Y6NbGa19Co10 in P-31m by ML-r2SCAN meta-GGA => interband ε2 (0.5 eV) 62
SrGaBi₂N in P4mm, tetragonal by ML-r2SCAN+rVV10 => interband ε2 (0.5 eV) 14.8
Sr₂Ag₄SiBi₃ in P4̄m2, tetragonal by ML-r2SCAN meta-GGA => interband ε2 (0.5 eV) 44.2
Mn₂CuSn in Fm3̄m, cubic by ML-r2SCAN meta-GGA => interband ε2 (0.5 eV) 24.0